| Compound | Symmetry | System | Method | Result |
|---|---|---|---|---|
| Hf2ZnN | Cmcm | (150) slab | ML-RPBE | RPBE adsorption energy of H -0.6 eV |
| Hf15Zr15Sn16WN12 | Im-3m | (110) surface | an ML model of the study of adsorption in HSE06+D4 (starting from r²SCAN's structures) | H adsorption energy (HSE06+D4) -1.2 eV |
| Hf3NbZn8 | R3m | (10-11) slab | ML-RPBE | RPBE adsorption energy of H -0.6 eV |
| Cd3Cu2O5 | Immm | (001) surface | an ML model of the study of adsorption in HSE06+D4 (starting from r²SCAN's structures) | HSE06-D4 adsorption energy of CO -0.6 eV |
| Cd5TeSe4 | Cm | (010) surface | an ML model of the study of adsorption in HSE06 (starting from r²SCAN+rVV10's structures) | ΔE_ads(CO) at the HSE06 level -0.2 eV |
| YCu3O3 | P4/nmm | (103) slab | ML-RPBE | RPBE adsorption energy of O 1.2 eV |
| V3S | Pm-3n | (110) slab | an ML model of the study of adsorption in HSE06 (starting from r²SCAN's structures) | HSE06 ΔE_ads(H) -1.1 eV |
| Ru2BiFe8Zn | R3m | (10-11) surface | ML-RPBE | RPBE adsorption energy of C 1.8 eV |
| WCr4SiAs2 | I4/mcm | (001) slab | an ML model of the study of adsorption in HSE06+D4 (starting from r²SCAN+rVV10's structures) | O adsorption energy (HSE06+D4) -0.8 eV |
| Y4Rh7Ga6 | Im-3m | (110) slab | ML-r2SCAN | E_ads(F) from r2SCAN -2.5 eV |
| Zr3Ga2 | P4/mbm | (201) slab | ML-RPBE | RPBE adsorption energy of H -1.1 eV |
| SrCdS2 | P-4m2 | (112) slab | an ML model of the study of adsorption in HSE06 (starting from r²SCAN's structures) | ΔE_ads(NH3) at the HSE06 level -0.8 eV |